* YGa2(10-11) (P6/mmm)/Cu2GeTe3(010) (Imm2): ML-r²SCAN+rVV10 (remark: this method failed a lab check) ideal work of separation 1.19 J m⁻²
* Ba6Sc2O10 (space group I4/m), (100)-oriented surface: ML-r²SCAN E_vac − E_VBM 3.24 eV